Machine-learned estimates follow: all values approximate what the named method would give, and none is a calculation or measurement. Some random noise has been added.

Entry for a single vanadium interstitial trapped by a vacancy with three S on neighbouring lattice sites in Ge (remark: all defects neutral): ML-predicted HSE06 binding energy of the added interstitial = 2.79 eV.
Based on ML-predicted r2SCAN, the relaxed separation work (lower of the values for leaving the impurity on the film or on the substrate) for the Ru(0001)/In2O3(0001) (corundum structure) interface with O at an areal density of 12.7 nm^-2 (remark: not checked against measurements) is estimated at 0.04 J/m².
If you need the binding energy (energy released when two neutral defects form a neutral pair) for the In_Hf substitutional defect next to an extra B atom between lattice sites in Hf0.5Zr0.5O2 in hafnia's polar orthorhombic form, with Hf and Zr in alternate (001) planes, ML-predicted HSE06 gives 5.2 eV.
The predicted defect-defect binding energy for one N atom in an interstitial position adjacent to B on the Ga sublattice in GaAs (remark: all defects neutral), using ML-predicted HSE06, is 1.50 eV.
The ML-predicted r2SCAN+rVV10 data give the relaxed separation energy per unit area for the Re(0001)/Hf-ended SrHfO3(010) (orthorhombic perovskite structure) boundary decorated with 2.0e14 O atoms per square centimetre (remark: this method failed a lab check: a work of adhesion's change between two substrates) as 1.4 J/m².
For TiAl (L10) on Si(001) with the Al_i defect at the interface (remark: an idealized interface), we find the ML-predicted r2SCAN interface segregation energy to be -2.3 eV.
Here the pair stabilization energy (energy saved by combining two neutral defects into a neutral complex) for an interstitial Cl atom immediately neighbouring a single N atom replacing O in LaAlO3 (R-3c) is given by ML-predicted HSE06 as 1.2 eV.
With the ML-predicted r2SCAN functional, the dopant segregation energy (best interface site relative to the semiconductor interior, negative if the interface is preferred) for the Zn_Si substitutional defect at the buried interface of amorphous SiO1.22N0.52-covered SiGe(001) (remark: an idealized interface; a learned potential made the glass) works out to -0.8 eV.
In the ML-predicted r2SCAN description of the Ir(111)/MgWO4(010) (wolframite structure) interface with 9.5 atoms/nm² of S (remark: not checked against measurements), the impurity-modified work of separation is about 0.0 J/m².
[ML-predicted r2SCAN] The relaxed separation energy per unit area for the Sb(0001)-on-calcium hexaboride-type YB6(111) interface carrying Mg at a coverage of 1.29 ML (remark: not checked against measurements) is 0.4 J/m2.
In ML-predicted HSE06, the defect-defect binding energy associated with a complex of Au occupying one Ce site and the Mn_Ce substitutional defect at nearest-neighbour separation in CeO2 (Fm-3m) (remark: all defects neutral) is 0.9 eV.
For the work of separation of the In(101)/MoC(10-11) (tungsten carbide structure) junction incorporating 5.5 atoms of S per square nanometre (remark: not checked against measurements), ML-predicted r2SCAN yields 0.88 J/m2.
The ML-predicted r2SCAN result for the interfacial segregation energy of As substituting for Si at the interface of RhGe on SiGe(110) (remark: an idealized interface) is -0.9 eV.
With the ML-predicted HSE06 functional, the interstitial trapping energy (energy before capture minus energy after, neutral charge states throughout) for the Co_i defect trapped by a cluster of four Te substituted next to a vacancy in germanium works out to about 1.73 eV.
Next is In at a site normally held by Si and a single Ru atom replacing Si in adjacent positions in the silicon lattice, where ML-predicted HSE06 puts the pair dissociation energy (energy needed to split the neutral pair into isolated neutral defects) at 0.1 eV.
